- Ba0.5Pb0.5HfO3–Ba0.5Pb0.5ZrO3 heterointerface on PbZrO3(001): an ML model of a dielectric-dependent hybrid + SOC (remark: this method failed a lab check) conduction band lineup (Ba0.5Pb0.5ZrO3 measured from Ba0.5Pb0.5HfO3) 0.08 eV
- triclinic Y5HgMg24Se36 [P-1]: ML-r2SCAN0 E_f -1.55 eV per atom
- HfTa [Cmcm], (010) surface: ML-RPBE H adsorption energy (RPBE) -0.85 eV
- hexagonal HfLa3Te5 [P6_3/mcm], (10-11) face: ML-r2SCAN+rVV10 surface energy 0.72 J/m^2
- Y7ZrSi8O28 [P1], Y and Si on each other's sites, charge: 0: ML-DFT (r2SCAN) formation energy of a pair of neighbouring anti-site defects 3.34 eV
- orthorhombic MgBaSe2 [Cmcm], (010) face, from the bulk band edges: ML-hybrid DFT (HSE06) VBM depth below vacuum 5.49 eV
- tetragonal Al2SbP [I-42d], interchange of one P atom and one Al atom, charge: 0: ML-DFT (r2SCAN) formation energy of a pair of neighbouring anti-site defects 3.62 eV
- tetragonal Sn2Pd3K [P4/mmm], (001) face: ML-DFT (r2SCAN) workfunction 1.60 eV